Estimates only: a machine-learned model predicted what each named method would give, and no value below is a calculation or measurement. Some random noise has been added.

With the estimated r2SCAN functional, the separation energy per unit area (after relaxation, impurity kept on the side that minimizes the energy) for a layer of Ir(111) on a substrate of ZnTiO3(0001) with S at a dose of 6.8e14 cm^-2 sandwiched between them (remark: not checked against measurements) works out to 0.0 J m⁻².
If you need the solute segregation energy (energy with the dopant at its preferred interface site less that with it in the semiconductor) for C on a host lattice site at the boundary between Ge(111) and a film of TiAl3 (D022) (remark: an idealized interface), estimated r2SCAN gives -1.4 eV.
Applied to Au(001) on RuSi(110) with 11.1 C atoms per square nanometre between them (remark: not checked against measurements), estimated r2SCAN gives the work of adhesion (energy per area to part the interface into relaxed surfaces, leaving the impurity where the energy is lower) as 0.9 J m⁻².
The E_bind (> 0 is attractive) for neutral defects that estimated HSE06 assigns to a vacancy–Cu defect pair (V_Ga–Cu_i) in zinc-blende gallium(III) antimonide is 2.27 eV.
The estimated r2SCAN prediction for the relaxed separation work of the Cu3Au(111)/Al-ended Ti2AlN(0001) interface with 10.1 atoms of N per square nanometre (remark: not checked against measurements) is 1.0 J m⁻².
We report the estimated r2SCAN+rVV10 work of separation (relaxed separated slabs minus the joined interface, per unit area, with the impurity on its preferred side) for Sn(100) on Ga-ended Ti2GaC(0001) with Cl at an areal density of 6.2 nm^-2 trapped beneath the film (remark: this method has passed no lab check, and failed one on pairs that react) as about 0.5 J m⁻².
We consider Pd2Si(11-21) coated with Ru(0001), with Mg at 5.6 atoms per nm² at the boundary (remark: not checked against measurements), for which the estimated r2SCAN relaxed film-substrate work of separation is 2.9 J m⁻².
Going by estimated HSE06, the Eb (energy cost of separating the pair) for neutral defects for a H-for-O substitution complexed with an As-for-O substitution (H_{O}–As_{O}) in antiferrodistortive STO should be about 0.7 eV.
What does estimated r2SCAN give for the segregation energy (minimum dopant energy over interface sites minus its energy within the semiconductor) of Bi on the Si sublattice at the interface of Na on SiGe(001) (remark: an idealized interface)? -1.42 eV.
Estimated r2SCAN puts the segregation energy (minimum dopant energy over interface sites minus its energy within the semiconductor) for a single Bi atom replacing Si at the junction of Ni3Sb and Si(111) (remark: an idealized interface) at about -1.0 eV.
The pair binding energy (neutral defects, energy released on pairing) obtained with estimated HSE06 for the Ru_i-Cd_W complex in 2H-tungsten disulfide is 1.6 eV.
